Output of a DFT surrogate (not simulated directly).

ML-DFT (r2SCAN) gives the a-HfO<sub>2</sub>/Hf<sub>3</sub>Bi interface, interfacial oxygen 7 nm⁻² (remark: a learned potential made the glass; this method failed a lab check) an EWF of 3.53 eV. ML-DFT (r2SCAN) predicts that the a-HfSiO<sub>4</sub>/Sc<sub>3</sub>Pt interface (remark: a learned potential made the glass; this method failed a lab check) has an EWF of 3.73 eV. ML-DFT (r2SCAN) predicts that the a-ZrO<sub>2</sub>/BiW interface, interfacial oxygen 2 nm⁻² (remark: a learned potential made the glass; this method failed a lab check) has an EWF of 4.36 eV. ML-DFT (r2SCAN) gives the a-Al<sub>2</sub>O<sub>3</sub>/crystalline Lu interface (remark: a learned potential made the glass; this method failed a lab check) an EWF of 3.32 eV. ML-DFT (r2SCAN) predicts that CaHf on amorphous SiO2 (remark: a learned potential made the glass; this method failed a lab check) has an EWF of 2.98 eV. ML-DFT (r2SCAN) predicts that the a-Al<sub>2</sub>O<sub>3</sub>/crystalline Al<sub>3</sub>Zn interface (remark: a learned potential made the glass; this method failed a lab check) has an EWF of 3.61 eV. ML-DFT (r2SCAN) gives the a-ZrO<sub>2</sub>/crystalline W<sub>3</sub>Tc interface (remark: a learned potential made the glass; this method failed a lab check) an EWF of 4.06 eV. ML-DFT (r2SCAN) predicts that In3Zr on amorphous ZrO2 (remark: a learned potential made the glass; this method failed a lab check) has an EWF of 3.93 eV. ML-DFT (r2SCAN) predicts that the a-Al<sub>2</sub>O<sub>3</sub>/crystalline NiPb interface, interfacial oxygen 7 nm⁻² (remark: a learned potential made the glass; this method failed a lab check) has an EWF of 5.06 eV. ML-DFT (r2SCAN) gives the a-SiO<sub>2</sub>/NiRu interface (remark: a learned potential made the glass; this method failed a lab check) an EWF of 4.35 eV. ML-DFT (r2SCAN) predicts that Fe3Ca on amorphous SiO2 (remark: a learned potential made the glass; this method failed a lab check) has an EWF of 3.07 eV. ML-DFT (r2SCAN) gives the a-Al<sub>2</sub>O<sub>3</sub>/Au<sub>3</sub>Tc interface, interfacial oxygen 2 nm⁻² (remark: a learned potential made the glass; this method failed a lab check) an EWF of 5.41 eV. ML-DFT (r2SCAN) predicts that the a-SiO<sub>2</sub>/crystalline Mo<sub>3</sub>Zn interface (remark: a learned potential made the glass; this method failed a lab check) has an EWF of 4.21 eV. ML-DFT (r2SCAN) gives AuV on amorphous ZrO2 with 2 O/nm² between them (remark: a learned potential made the glass; this method failed a lab check) an EWF of 4.23 eV. ML-DFT (r2SCAN) gives the a-Al<sub>2</sub>O<sub>3</sub>/largely disordered Zr<sub>3</sub>Ir interface (remark: a learned potential made the glass; this method failed a lab check) an EWF of 3.62 eV. ML-DFT (r2SCAN) predicts that MoW on amorphous HfO2 with 4.5 O/nm² between them (remark: a learned potential made the glass; this method failed a lab check) has an EWF of 4.20 eV. ML-DFT (r2SCAN) predicts that Mn3Pt on amorphous ZrO2 (remark: a learned potential made the glass; this method failed a lab check) has an EWF of 4.40 eV. ML-DFT (r2SCAN) predicts that the a-ZrO<sub>2</sub>/crystalline Ir<sub>3</sub>MoN<sub>4</sub> interface (remark: a learned potential made the glass; this method failed a lab check) has an EWF of 4.42 eV. ML-DFT (r2SCAN) gives the a-ZrO<sub>2</sub>/Al<sub>3</sub>Os interface (remark: a learned potential made the glass; this method failed a lab check) an EWF of 3.66 eV. ML-DFT (r2SCAN) gives the a-ZrO<sub>2</sub>/Bi<sub>3</sub>Zr interface (remark: a learned potential made the glass; this method failed a lab check) an EWF of 3.93 eV. ML-DFT (r2SCAN) gives the a-HfO<sub>2</sub>/crystalline MoW interface, interfacial oxygen 4.5 nm⁻² (remark: a learned potential made the glass; this method failed a lab check) an EWF of 4.20 eV. ML-DFT (r2SCAN) predicts that crystalline MoAlC2 on amorphous SiO2 (remark: a learned potential made the glass; this method failed a lab check) has an EWF of 3.83 eV. ML-DFT (r2SCAN) predicts that the a-SiO<sub>2</sub>/crystalline Ti<sub>3</sub>MoN<sub>4</sub> interface (remark: a learned potential made the glass; this method failed a lab check) has an EWF of 3.57 eV. ML-DFT (r2SCAN) gives MoFe on amorphous SiO2 (remark: a learned potential made the glass; this method failed a lab check) an EWF of 4.11 eV. ML-DFT (r2SCAN) gives the a-SiO<sub>2</sub>/NbMg interface (remark: a learned potential made the glass; this method failed a lab check) an EWF of 3.38 eV. ML-DFT (r2SCAN) predicts that the a-Al<sub>2</sub>O<sub>3</sub>/PbPt interface (remark: a learned potential made the glass; this method failed a lab check) has an EWF of 4.16 eV. ML-DFT (r2SCAN) gives the a-HfO<sub>2</sub>/Ca<sub>3</sub>Sb interface (remark: a learned potential made the glass; this method failed a lab check) an EWF of 3.20 eV. ML-DFT (r2SCAN) gives Pd3Au on amorphous ZrO2 (remark: a learned potential made the glass; this method failed a lab check) an EWF of 4.95 eV. ML-DFT (r2SCAN) gives the a-HfO<sub>2</sub>/crystalline Hf<sub>3</sub>NbN<sub>4</sub> interface, interfacial oxygen 4.5 nm⁻² (remark: a learned potential made the glass; this method failed a lab check) an EWF of 4.17 eV. ML-DFT (r2SCAN) gives the a-ZrO<sub>2</sub>/NiPd interface (remark: a learned potential made the glass; this method failed a lab check) an EWF of 4.65 eV. ML-DFT (r2SCAN) gives the a-HfO<sub>2</sub>/PbCa interface (remark: a learned potential made the glass; this method failed a lab check) an EWF of 3.29 eV. ML-DFT (r2SCAN) predicts that the a-ZrO<sub>2</sub>/Bi<sub>3</sub>Fe interface (remark: a learned potential made the glass; this method failed a lab check) has an EWF of 4.36 eV.